Surrogate-model predictions for possibly hypothetical materials:

Task: estimate the ML-r2SCAN with HSE06's shift result for Al–La–Hf–O–N glass (27.4 at.% Al, 10.1 at.% La, 2.8 at.% Hf, 55.5 at.% O and 4.2 at.% N) (remark: a learned potential made the glass; this method failed a lab check).
Answer: predicted Tauc gap 5.23 eV

Q: What does ML-r2SCAN+rVV10 give for P4/mbm Hf3Ge2(110) on P3121 AlPO4(0001) (remark: this method failed a lab check)?
A: The work of separation is 2.72 J/m².

Q: What does ML-r²SCAN give for MoMnRh6 (P4/mmm)?
A: The plasma frequency is 4.83 eV.

Q: What does ML-r2SCAN+rVV10 give for monolayer WSSe (Se side down) in contact with Cu(110)?
A: The unrelaxed work of separation is 0.87 J/m².